Estimates, from a fitted model

Columns: ML-estimated phonon thermal conductivity [W/(m K)]; ML-estimated average atomic volume [Å³]
CaCd$_{1.75}$Zn$_{0.25}$Sb$_2$ = 1.01 27.9
Zn$_{0.97}$Cd$_{0.03}$Cu$_2$GeTe$_4$ = 3.43 26.7
Cu$_{0.12}$Ag$_{0.88}$InTe$_2$ = 1.23 32.4
Mn0.96V0.04 = 11.2 12.27
ErPtFe = 4.24 17.58
TaLuSn = 5.1 22.2
Nb$_{0.81}$Co$_{0.25}$Ni$_{0.75}$Sb = 3.27 17.80
cerium monocarbide (CeC) = 11.9 18.91
Ta7.3Ni1.7P4 (I4/m) = 9.9 14.86
ZnGaCuS$_3$ = 8.6 19.13
DyMg$_2$Sb$_2$ = 4.06 27.5
Ta$_{0.81}$Co$_{0.95}$Ni$_{0.05}$Sb = 2.68 17.50
Cs$_2$SnS$_3$ = 0.66 35.8
ZnTi(FeSb)$_2$ = 3.99 17.51
Nd$_{0.595}$La$_{0.255}$Fe$_4$Sb$_{12}$ (Im$\bar{3}$, No. 204) = 1.21 22.5
NaAlGe$_3$Se$_8$ = 0.96 26.4
Cs$_2$MoBr$_6$ = 0.455 34.0
RuAl$_2$Te = 3.97 18.42
GeBi4S7 = 0.82 24.6
KGa$_2$Ag$_2$Te$_4$ = 0.477 29.7
Nb3Rh0.85Si0.15 = 13.8 16.74
Ga3GeAg3Se8 = 0.75 24.3
Ba$_3$AlSb$_3$ = 0.86 38.1